Learned estimates of DFT results for known or invented materials.

crystalline Ta$_3$NbN$_4$ in contact with Al$_2$O$_3$ by ML-DFT-r2SCAN (remark: a learned potential made the glass; this method failed a lab check) => metal gate effective work function 4.99 eV
Al$_{14}$Ca$_{11}$O$_{32}$ (space group C2), vanadium on the Al site by an ML model of the study of a defect (r²SCAN, against HSE06's band edges) (remark: further charges may be stable) => ΔE$_f$ of the defect at midgap under optimal growth conditions for its formation 0.05 eV
Al$_4$Hf$_3$Ca$_3$O$_{15}$ (space group C2/c), (31$\bar{2}$) slab by ML-DFT-r2SCAN => VBM depth below vacuum 6.15 eV
GaPd$_6$Sb$_2$ (space group P$\bar{6}$2m), Pd vacancy ($\mathrm{V_{Pd}}$) diffusion, path: the easiest by ML-r²SCAN on a learned potential's paths => migration barrier 0.85 eV
a-Se$_{48}$Ge$_{29}$Ga$_{14}$Te$_9$ by an ML model of a learned potential => mass per unit volume 4.72 g/cm³
VPt$_2$/GaN (0001) stack by ML-r²SCAN with HSE06 band edges (remark: this method failed a lab check) => E$_c$ − E$_F$ at the interface 1.26 eV
Y$_{0.6}$In$_{0.4}$O$_{1.5}$ on 4H-SiC by ML-r²SCAN with hybrid band edges (remark: a learned potential made the glass; this method failed a lab check) => electron tunneling barrier -1.25 eV
SnMnPbSe$_3$ (space group Pnma), (001) slab by ML-DFT-r2SCAN => VBM depth below vacuum 4.52 eV
Pb$_6$VNbTi$_4$ (space group P3$_1$12), (11$\bar{2}$0) slab by ML-DFT-r2SCAN => vacuum work function 4.11 eV
Ni6CdSnN2 (space group Fm-3m) by ML-DFT-r2SCAN => bare plasma frequency ω$_{pl}$ 3.37 eV
ZnSr$_4$Si$_3$ (space group Pmm2) by ML-r²SCAN, quasi-harmonic to first order => mean linear thermal expansion coefficient at 300 K from r2SCAN 14.3 ppm/K
Ga$_{0.125}$Al$_{0.875}$P/Al$_{0.25}$Ga$_{0.75}$As$_{0.375}$P$_{0.625}$ heterostructure (substrate: GaAs(001)) by ML-HSE06 + spin-orbit coupling (remark: this method failed a lab check) => conduction-band offset (Al$_{0.25}$Ga$_{0.75}$As$_{0.375}$P$_{0.625}$ minus Al$_{0.875}$Ga$_{0.125}$P) 0.42 eV
V$_3$Si (space group Pm$\bar{3}$m), (210) slab by ML-DFT-r2SCAN => vacuum work function 4.22 eV
Lu$_2$Ge$_2$Se$_7$ (space group P4$_1$2$_1$2), neutral Lu vacancy, under lutetium-rich conditions by ML-DFT-r2SCAN => defect formation enthalpy ΔH$_f$ 7.60 eV
film of Sn (100) on La$_2$SiO$_5$ (100) by ML-r²SCAN+rVV10 (remark: this method failed a lab check) => ideal work of separation 0.70 J m⁻²
ZnAgLu$_2$ (space group Fm$\bar{3}$m), (211) slab by ML-DFT-r2SCAN => vacuum work function 3.42 eV
AlSrEr (space group I4/mmm) by ML-DFT-r2SCAN => compression modulus 34.3 GPa
Pd$_3$Al$_2$Y$_3$ (space group Cmcm), (023) slab by an ML model of the study of adsorption in HSE06+D4 (starting from r²SCAN's structures) => CH$_3$ adsorption energy (HSE06+D4) -0.13 eV
BaSrNi2F8 (space group P21) by ML-r²SCAN+U => m$_e$* 22.8 m₀
film of TaB$_2$ (10$\bar{1}$1) on RbLuO$_2$ (0001) by ML-r²SCAN+rVV10 with HSE06 band edges (remark: this method failed a lab check) => E$_c$ − E$_F$ at the interface 4.33 eV
InTlCsAsS$_4$ (space group Cmcm) by ML-r²SCAN+D4 => predicted E$_{gap}$ 1.71 eV
WRb$_6$N$_3$ (space group R3) by ML-DFT-r2SCAN => compression modulus 10.3 GPa
Rh$_4$Ce$_4$Si$_3$ (space group C2/c) by ML-DFT-r2SCAN => predicted E$_{gap}$ 0.00 eV
BeZn$_2$O$_3$ (space group P2$_1$), (001) slab by ML-DFT-r2SCAN => specific surface energy 1.13 J m⁻²